Surrogate-model predictions

Crystal	Method	Remark	Result
cubic LuMg (100) on top of orthorhombic BaI2 (001)	surrogate r2SCAN+rVV10	this method failed a lab check: work of separation	separation work 0.68 J m⁻²
face-centered cubic Pt (111) on top of orthorhombic SrV2O6 (100)	surrogate r2SCAN+rVV10	this method failed a lab check: work of separation	separation work 0.57 J m⁻²
Fm-3m Cu(110) on Fd-3m TiW(111) [bcc (111)]	surrogate r2SCAN+rVV10	-	separation work 3.86 J m⁻²
Pb (001)–fluorite-structured CeO2 (110) interface	surrogate r2SCAN+rVV10	this method failed a lab check: a work of adhesion's change between two substrates	ideal work of separation (W_sep) 0.8 J m⁻²
tetragonal Pt2Si (100) on top of orthorhombic Pt3Ge2 (001)	surrogate r2SCAN+rVV10	-	separation work 2.38 J m⁻²
Co (0001)–Ta-ended TaN (10−12) (tungsten carbide type) interface	surrogate r2SCAN+rVV10	this method has passed no lab check, and failed one on pairs that react	ideal work of separation (W_sep) 4.28 J m⁻²
R-3c LaCuO3(01-12) on P-62m Pt2Ge(10-10)	surrogate r2SCAN+rVV10	-	separation work 2.56 J m⁻²
monoclinic TiO (201) on top of L-Mg2NF (001)	surrogate r2SCAN+rVV10	this method failed a lab check: work of separation	separation work 1.55 J m⁻²